{"formula": "Sr2Pd4GaAu3", "sg": "No. 115", "xc": "ML-r²SCAN", "max. plasma freq. [eV]": 4.2}
{"formula": "Ba4NiRh", "sg": "C2/c", "xc": "ML-r²SCAN+rVV10", "max. plasma freq. [eV]": 2.3}
{"formula": "SAuZn6", "sg": "R-3", "xc": "ML-r²SCAN", "max. plasma freq. [eV]": 5.8}
{"formula": "Y3Cu4In7", "sg": "No. 12", "xc": "ML-r²SCAN", "max. plasma freq. [eV]": 4.4}
{"formula": "Ta11Zr4Al20", "sg": "No. 71", "xc": "ML-r²SCAN", "max. plasma freq. [eV]": 3.2}
{"formula": "La3Ni2Cu3", "sg": "No. 63", "xc": "ML-r²SCAN", "max. plasma freq. [eV]": 3.1}
{"formula": "rhombohedral silver antimony telluride", "xc": "ML-r²SCAN", "max. plasma freq. [eV]": 2.9}
{"formula": "Y14N9S5", "sg": "R-3m", "xc": "ML-r²SCAN", "max. plasma freq. [eV]": 4.0}
{"formula": "Cr2MnMo", "sg": "No. 47", "xc": "ML-r²SCAN", "max. plasma freq. [eV]": 3.9}
{"formula": "CaAu2GaGe", "sg": "No. 129", "xc": "ML-r²SCAN", "max. plasma freq. [eV]": 5.9}
{"formula": "YHfSi4Ni2", "sg": "No. 63", "xc": "ML-r²SCAN", "max. plasma freq. [eV]": 4.2}
{"formula": "Hg3Cu2Ge4", "sg": "No. 12", "xc": "ML-r²SCAN+rVV10", "max. plasma freq. [eV]": 6.4}
{"formula": "Mn3PtAs4", "sg": "P4/mmm", "xc": "ML-r²SCAN", "max. plasma freq. [eV]": 4.9}
{"formula": "Zn3Pt2", "sg": "No. 71", "xc": "ML-r²SCAN", "max. plasma freq. [eV]": 8.0}
{"formula": "Ti4Ir3Y4", "sg": "No. 2", "xc": "ML-r²SCAN", "max. plasma freq. [eV]": 2.0}
{"formula": "Sr2PdSc4Sb3", "sg": "No. 115", "xc": "ML-r²SCAN", "max. plasma freq. [eV]": 2.1}